1. non-crystalline gallium-germanium-silicon-arsenic-sulfur (11 at.% Ga, 8 at.% Ge, 11 at.% Si, 31 at.% As and 39 at.% S): ML-r²SCAN+D3 (remark: a learned potential made the glass) estimated band gap Eg excluding band-tail states 1.76 eV
2. amorphous Ge13Te87: ML-r²SCAN+D3 (remark: a learned potential made the glass) estimated band gap Eg excluding band-tail states 0.90 eV